Machine-learning estimates for known or invented materials (not first-principles results)

Compound, Functional, Remark, Conduction-band offset (second layer minus the first layer) [eV]
CaHfO3/SrZr0.75Sn0.25O3 on KTa0.5Sb0.5O3(001), an ML model of a dielectric-dependent hybrid+SOC, this method failed a lab check, -0.47
PbZrₓTi₁₋ₓO₃ (x = 0.75)/BaₓPb₁₋ₓHfO₃ (x = 0.5) interface grown on PbZrO₃(001), an ML model of a dielectric-dependent hybrid+SOC, this method failed a lab check, 0.73
SrZrₓSn₁₋ₓO₃ (x = 0.25)/SrZrO₃ interface grown on PrScO₃(001), an ML model of a dielectric-dependent hybrid+SOC, this method failed a lab check, 0.60
AgNbO₃/LaAlₓY₁₋ₓO₃ (x = 0.5) interface grown on SrHf₀.₅Ti₀.₅O₃(001), an ML model of a dielectric-dependent hybrid+SOC, this method failed a lab check, 3.59
β-AlInₓGa₁₋ₓO₃ (x = 0.25)/β-Al₀.₇₅In₀.₅Ga₀.₇₅O₃ interface grown on β-Ga₂O₃(001), an ML model of a dielectric-dependent hybrid+SOC, this method failed a lab check, -0.48
β-AlGaO₃/β-Al₀.₂₅In₀.₂₅Ga₁.₅O₃ interface grown on β-AlIn₀.₂₅Ga₀.₇₅O₃(001), an ML model of a dielectric-dependent hybrid+SOC, this method failed a lab check, -0.93
β-Ga₂O₃/β-(AlₓGa₁₋ₓ)₂O₃ (x = 0.125) interface grown on β-Al₀.₇₅In₀.₂₅GaO₃(010), an ML model of a dielectric-dependent hybrid+SOC, this method failed a lab check, 0.24
BiGaO₃/KNbO₃ interface grown on LSAT(001), an ML model of a dielectric-dependent hybrid+SOC, this method failed a lab check, -1.15
β-(AlₓGa₁₋ₓ)₂O₃ (x = 0.25)/β-AlInₓGa₁₋ₓO₃ (x = 0.5) interface grown on β-In₀.₂₅Ga₁.₇₅O₃(001), an ML model of a dielectric-dependent hybrid+SOC, this method failed a lab check, -0.12
Ca0.5Pb0.5SnO3/SrHf0.25Sn0.75O3 on AgTaO3(001), an ML model of a dielectric-dependent hybrid+SOC, this method failed a lab check, 0.71
"Ag0.5Na0.5TaO3/BiSc0.75Al0.25O3 heterojunction, strained to KTaO3 (001)", an ML model of a dielectric-dependent hybrid+SOC, this method failed a lab check, 0.30
BaZrO₃/BaₓCa₁₋ₓZrO₃ (x = 0.5) interface grown on SrZr₀.₂₅Sn₀.₇₅O₃(001), an ML model of a dielectric-dependent hybrid+SOC, this method failed a lab check, 0.24
β-Al0.5In0.25Ga1.25O3/β-Al1.5In0.5O3 on β-Al0.5Ga1.5O3(010), an ML model of a dielectric-dependent hybrid+SOC, this method failed a lab check, 0.57
SrZr0.25Ti0.75O3/PbTi0.5Ge0.5O3 on YAl0.25Lu0.75O3(001), an ML model of a dielectric-dependent hybrid+SOC, this method failed a lab check, 0.36
Sr0.5Ca0.5SnO3/Ca0.5Pb0.5Hf0.5Ge0.5O3 on NaTa0.25Sb0.75O3(001), an ML model of a dielectric-dependent hybrid+SOC, this method failed a lab check, 1.16
β-Al₁.₅In₀.₂₅Ga₀.₂₅O₃/β-(AlₓGa₁₋ₓ)₂O₃ (x = 0.625) interface grown on β-Al₀.₅Ga₁.₅O₃(001), an ML model of a dielectric-dependent hybrid+SOC, this method failed a lab check, 0.25
SrSnO₃/BaₓSr₁₋ₓHfO₃ (x = 0.5) interface grown on LaInO₃(001), an ML model of a dielectric-dependent hybrid+SOC, this method failed a lab check, 2.21
LaAl0.25Sc0.75O3/NaSbO3 on NdGaO3(001), an ML model of a dielectric-dependent hybrid+SOC, this method failed a lab check, -3.58
β-AlₓIn₁₋ₓGaO₃ (x = 0.5)/β-Al₀.₅In₀.₂₅Ga₁.₂₅O₃ interface grown on β-Al₁.₂₅In₀.₅Ga₀.₂₅O₃(−201), an ML model of a dielectric-dependent hybrid+SOC, this method failed a lab check, 0.13
β-AlGaO3/β-AlIn0.25Ga0.75O3 on β-Al1.5Ga0.5O3(−201), an ML model of a dielectric-dependent hybrid+SOC, this method failed a lab check, -0.32
BaTiO₃/KNbₓSb₁₋ₓO₃ (x = 0.5) interface grown on KTa₀.₅Sb₀.₅O₃(001), an ML model of a dielectric-dependent hybrid+SOC, this method failed a lab check, 0.74
β-Al₀.₂₅In₀.₂₅Ga₁.₅O₃/β-Al₁.₅In₀.₂₅Ga₀.₂₅O₃ interface grown on β-Al₁.₂₅In₀.₂₅Ga₀.₅O₃(001), an ML model of a dielectric-dependent hybrid+SOC, this method failed a lab check, 0.89
Ba0.5Pb0.5HfO3/KTa0.75Nb0.25O3 on SrTiO3(001), an ML model of a dielectric-dependent hybrid+SOC, this method failed a lab check, -1.15
BaₓPb₁₋ₓSnO₃ (x = 0.5)/KNbO₃ interface grown on SrZrO₃(001), an ML model of a dielectric-dependent hybrid+SOC, this method failed a lab check, -0.10